{"formula": "Ge2SnS6", "sg": "C2/c", "xc": "ML-r²SCAN+rVV10 shifted to the HSE06 gap", "double refraction for 589 nm light": 0.097}
{"formula": "Cs2KNdO4", "sg": "#82", "xc": "ML-r²SCAN shifted to the HSE06 gap", "double refraction for 589 nm light": 0.075}
{"formula": "Mn(BH3)2Cl2", "sg": "#12", "xc": "ML-r²SCAN+U+rVV10 shifted to the HSE06 gap", "double refraction for 589 nm light": 0.077}
{"formula": "SrAsF6", "sg": "#2", "xc": "ML-r²SCAN shifted to the HSE06 gap", "double refraction for 589 nm light": 0.042}